Approximate values from a learned model.

Calculations on monoclinic Zn3(PIr4)2·8H2O [C2/m, monoclinic] with ML-r²SCAN and r²SCAN+rVV10 yield a static dielectric constant of 11.0.

Calculations on orthorhombic FeCa3Ge2O8 [Pmc2_1, orthorhombic] with ML-r²SCAN+U, with HSE06's ε∞ yield a static dielectric constant of 9.3.

Calculations on SrSnAs2 [P21/c] with ML-DFT (r2SCAN) yield a static dielectric constant of 18.2.

With ML-r²SCAN and r²SCAN+rVV10, we obtain for Tl6TeI4 [P4/mnc] a static dielectric constant of 19.5.

Calculations on monoclinic La2S3O9 [P2_1/c, monoclinic] with ML-DFT (r2SCAN) yield a static dielectric constant of 11.4.

With ML-PBEsol+U, we obtain for monoclinic ZnSe3O9 [Cc, monoclinic] a static dielectric constant of 7.7.

Calculations on tetragonal GaAgBa2O4 [P4/mmm, tetragonal] with ML-DFT (r2SCAN) yield a static dielectric constant of 16.8.

With ML-DFT (r2SCAN), we obtain for orthorhombic zinc silicon nitride [Pna2_1, orthorhombic] a static dielectric constant of 9.2.

With ML-r²SCAN and HSE06, we obtain for monoclinic RuSr2F8 [C2/m, monoclinic] a static dielectric constant of 6.18.

With ML-r²SCAN and HSE06, we obtain for TlZn2CuP3O11 [I-4m2] a static dielectric constant of 10.4.

With ML-r²SCAN0, we obtain for orthorhombic La4Ca3O9 [Cmm2, orthorhombic] a static dielectric constant of 24.4.

With ML-r²SCAN and r²SCAN+rVV10, we obtain for triclinic ordered In1.5Ga3.5Ag3HgTe5S3 [P-1, triclinic] a static dielectric constant of 15.2.

Calculations on HfZrAs2P2O14 [Pmmm] with ML-r²SCANh yield a static dielectric constant of 8.9.

With ML-HSEsol, we obtain for AsClF2 [Ama2] a static dielectric constant of 4.75.

Calculations on monoclinic V4Ag2SrO12 [C2/m, monoclinic] with ML-r²SCAN and HSE06 yield a static dielectric constant of 10.2.

Calculations on orthorhombic GaFe3O6 [Cmc2_1, orthorhombic] with ML-PBE0 yield a static dielectric constant of 14.2.